Compound  Space group  Functional  Estimated Eg [eV]
LiTlBa2Hg4W2O8(SO4)4  C2/m  ML-HSE06  3.93